# A fitted model's guesses for possibly hypothetical materials (not first-principles results)

We ran ML-HSE06+SOC on the junction between Si0.71875Ge0.28125 and Si0.125Ge0.875 on Ge0.9Sn0.1(001) (remark: this method failed a lab check) and found that its electron barrier from the first layer into the second is 0.52 eV.

We ran ML-HSE06+SOC on the junction between AlSb and In0.1875Al0.25Ga0.5625As0.75Sb0.25 on GaAs0.5P0.5(110) (remark: this method failed a lab check) and found that its electron barrier from the first layer into the second is 0.39 eV.

When the junction between Si0.125Ge0.875 and Sn0.40625Ge0.59375 on Ge(001) is calculated with ML-HSE06+SOC (remark: this method failed a lab check), the electron barrier from the first layer into the second is -0.17 eV.

We ran ML-HSE06+SOC on In0.4375Ga0.5625As0.875P0.125/AlP on InP(110) (remark: this method failed a lab check) and found that its electron barrier from the first layer into the second is 0.27 eV.

We ran ML-HSE06+SOC on the junction between In0.1875Al0.8125P0.8125Sb0.1875 and In0.25Ga0.75As0.5Sb0.5 on InP(001) (remark: this method failed a lab check) and found that its electron barrier from the first layer into the second is -0.09 eV.

When the junction between Al0.5Ga0.5As0.4375Sb0.5625 and In0.875Ga0.125As0.375P0.625 on InP(001) is calculated with ML-HSE06+SOC (remark: this method failed a lab check), the electron barrier from the first layer into the second is -0.86 eV.

We ran ML-HSE06+SOC on the junction between Si and Si0.59375Ge0.40625 on Ge(110) (remark: this method failed a lab check) and found that its electron barrier from the first layer into the second is 0.24 eV.

When the junction between In0.375Al0.375Ga0.25As and In0.875Al0.0625Ga0.0625As on InP(001) is calculated with ML-HSE06+SOC (remark: this method failed a lab check), the electron barrier from the first layer into the second is -0.48 eV.